# A fitted model's guesses for possibly hypothetical materials (not simulated directly)

Calculations on orthorhombic HoNdSiO₄Te [Pbcm, orthorhombic] with ML-DFT-r2SCAN yield a formation energy per atom of -3.19 eV per atom.